Machine-learning estimates, not calculations

| Formula | Functional | Remark | Result |
|---|---|---|---|
| I4/mmm WSi2(001) on Fm-3m MgS(100) | ML-estimated r²SCAN+rVV10 | this method failed a lab check: work of separation | separation work 0.68 J m-2 |
| TiSi₂(021) [Cmcm]/cubic ZrCoBi(110) | ML-estimated r²SCAN+rVV10 | this method failed a lab check: work of separation | separation work 2.35 J m-2 |
| cubic Nb₃Al₂C(100)/rhombohedral Mo₃Te₄(10-11) | ML-estimated r²SCAN+rVV10 | - | separation work 2.39 J m-2 |
| trigonal ThCu₂P₂(10-11)/orthorhombic Bi₂O₂S(021) | ML-estimated r²SCAN+rVV10 | - | separation work 1.48 J m-2 |
| Sc(0001) on Y2Si2O7(110) (thortveitite structure) | ML-estimated r²SCAN+rVV10 | this method failed a lab check: a work of adhesion's change between two substrates | ideal work of separation (W_sep) 1.66 J m-2 |
| trigonal La₂O₃(0001)/tetragonal Ca₄Bi₂O(001) | ML-estimated r²SCAN+rVV10 | - | separation work 0.87 J m-2 |
| Pm-3m BaNbO3(100) on Fd-3m Pd13Te3(100) | ML-estimated r²SCAN+rVV10 | - | separation work 1.98 J m-2 |
| Fm-3m Cu(100) on Cmcm DyCl3(021) | ML-estimated r²SCAN+rVV10 | this method failed a lab check: work of separation | separation work 0.62 J m-2 |
| cubic Pt(110)/cubic HoTe(100) | ML-estimated r²SCAN+rVV10 | - | separation work 3.22 J m-2 |
| trigonal Ba₅Nb₄O₁₅(0001)/rhombohedral ZnTiO₃(0001) | ML-estimated r²SCAN+rVV10 | - | separation work 1.26 J m-2 |
| cubic LaBi(100)/rhombohedral BaSnF₆(01-12) | ML-estimated r²SCAN+rVV10 | this method failed a lab check: work of separation | separation work 0.84 J m-2 |
| trigonal Ti₆O(10-10)/tetragonal VNi₃(001) | ML-estimated r²SCAN+rVV10 | - | separation work 4.9 J m-2 |
| orthorhombic GdScO₃(001)/orthorhombic Ge₂ON₂(110) | ML-estimated r²SCAN+rVV10 | - | separation work 1.77 J m-2 |
| monoclinic LiTa₃O₈(110)/rhombohedral InF₃(10-14) | ML-estimated r²SCAN+rVV10 | - | separation work 1.07 J m-2 |
| hexagonal NbB₂(0001)/cubic CaTe(100) | ML-estimated r²SCAN+rVV10 | this method failed a lab check: work of separation | separation work 1.43 J m-2 |
| cubic ZrMo₂(100)/hexagonal PtSn(10-10) | ML-estimated r²SCAN+rVV10 | - | separation work 3.55 J m-2 |